Sr3GaP3 (Cm, monoclinic) by ML-HSE06 hybrid DFT => estimated band-gap energy 1.06 eV
La2Pt4In3 (Cmce, orthorhombic) by ML-r2SCAN meta-GGA => Drude plasma frequency 2.94 eV
Sb2Sr2Te5 (P-3m1, trigonal), at 300 K by ML-r2SCAN+rVV10 => isotopically pure lattice thermal conductivity 1.40 W/(m K)
MgF2(110) grown on LiAlGe(110) by ML-r2SCAN+rVV10 with HSE06 band edges => hole barrier from MgF2 into LiAlGe -7.25 eV
Nb3Ir on GaN(000-1) by ML-r2SCAN meta-GGA => energy per unit interface area 1.11 J/m^2
non-crystalline Hf-Zr-La-O (cation ratio Hf:Zr:La = 51:37:12) by ML-r2SCAN+rVV10 (remark: a learned potential made the glass) => formation energy -3.73 eV per atom
InFeO4 (Cmcm, orthorhombic), molybdenum on the iron site by ML-DD-RSH-CAM (remark: further charges may be stable) => (0/−) charge transition level above the VBM 2.95 eV
Ta2C(0001)/SrIn2O4(100) stack by ML-r2SCAN+rVV10 with HSE06 band edges (remark: this method failed a lab check) => n-SBH -0.06 eV
non-crystalline germanium-silicon-tellurium (26 at.% Ge, 24 at.% Si and 50 at.% Te) by ML-r2SCAN+D3 (remark: a learned potential made the glass) => formation energy 0.07 eV per atom
Cr2AlC(0001) on a SrMg2As2(0001) substrate by ML-r2SCAN+rVV10 (remark: this method failed a lab check) => ideal work of separation (W_sep) 2.07 J/m^2
bilayer Nb2Te by ML-r2SCAN+rVV10 (remark: this method failed a lab check) => work of adhesion (Wad) 0.520 J/m^2
Si-terminated CoSi(111)–Li(110) interface by ML-r2SCAN+rVV10 (remark: this method failed a lab check) => separation work 2.49 J/m^2
ordered BeSe0.75S0.25 (P-43m, cubic), bismuth on the selenium site by an ML model of the study of a defect (r2SCAN, against HSE06's band edges, with one trapped carrier's self-interaction removed) (remark: further charges may be stable) => defect formation energy at mid-gap under the most favorable growth conditions 2.35 eV
BaTi6Al3B2N3 (P4mm) by ML-HSE06 hybrid DFT => estimated band-gap energy 0.00 eV
Fe2Co4InSi(11-20) surface (R-3m, rhombohedral) by an ML model of the study of adsorption in HSE06 (starting from r2SCAN+rVV10's structures) => HSE06-calculated oxygen adsorption energy ΔE_O -0.41 eV
In (I4/mmm), dilute La solute by ML-r2SCAN meta-GGA => heat of solution with respect to the pure elemental solute -1.88 eV